Neither calculated nor measured, every value below is a machine-learned model's estimate of what the named method would find. Some random noise has been added.

For reference, the ML-predicted DFT-r2SCAN relaxed adhesion energy (work per area to split the interface, minimized over which surface keeps the impurity) for the interface between copper(111) and TaN-ended tantalum nitride (11-21) (ε-TaN type) containing chlorine at an areal density of 12.9 nm^-2 (remark: not checked against measurements) is about 1.5 J/m^2.
Turning to the cobalt(0001)/TaN-ended ε-Fe2N-structured ditantalum nitride (-12-11) interface with 1.2e15 atoms/cm² of hydrogen (remark: this method has passed no lab check, and failed one on pairs that react), the ML-predicted r2SCAN+rVV10 relaxed work of adhesion amounts to about 2.8 J/m^2.
Density functional theory with ML-predicted DFT-HSE06 puts the defect-pair binding energy for an added zirconium atom on top of the layer in the first coordination shell of phosphorus substituting for Mo in monolayer molybdenum ditelluride (remark: all defects neutral) at 3.77 eV.
For the complex binding energy (neutral defects, energy released on pairing) for the N–Sc complex (N(Si)–Scᵢ) in Si, the ML-predicted DFT-HSE06 value is 2.4 eV.
ML-predicted DFT-HSE06 binding energy (positive if they attract) (between neutral defects) for a W_Ge-Zr_i pair in zinc blende Si0.5Ge0.5 (an ordered alloy): 2.5 eV.
